These calculated values have been blurred a little, so none is exact.

Evaluating the work of separation with slabs frozen at the interface geometry for crystalline Rh/ZrO2 (remark: a learned potential made the glass) with approximate r2SCAN meta-GGA gives about 1.2 J/m^2.
Note on NiSi2 (111)/single-layer MoTe2: unrelaxed interfacial cleavage energy with approximate r²SCAN+rVV10 is about 0.31 J/m^2.
If you need the work of separation with slabs frozen at the interface geometry for largely disordered Sr on amorphous Al2O3 with 2 O/nm² between them (remark: a learned potential made the glass), approximate r2SCAN meta-GGA gives about 2.52 J/m^2.
The approximate r2SCAN meta-GGA number for the work of separation with slabs frozen at the interface geometry of crystalline Ti3AlN4 on amorphous ZrO2 with 7 O/nm² between them (remark: a learned potential made the glass) is about 5.1 J/m^2.
Next is crystalline IrW on amorphous Al2O3 with 2 O/nm² between them (remark: a learned potential made the glass), where approximate r2SCAN meta-GGA puts the work of separation with slabs frozen at the interface geometry at about 2.22 J/m^2.
Approximate r2SCAN meta-GGA work of separation with slabs frozen at the interface geometry for crystalline TiWN2/HfO2, with 4.5 O/nm² at the interface (remark: a learned potential made the glass): 4.2 J/m^2.
For NbS2/single-layer HfS2, the approximate r²SCAN+rVV10 unrelaxed interfacial cleavage energy is 0.33 J/m^2.
We consider Mo (111)/single-layer MoSe2, for which the approximate r²SCAN+rVV10 unrelaxed interfacial cleavage energy is 1.5 J/m^2.
As for Ir3Zr on amorphous ZrO2 (remark: a learned potential made the glass), the work of separation with slabs frozen at the interface geometry with approximate r2SCAN meta-GGA comes out at 3.26 J/m^2.
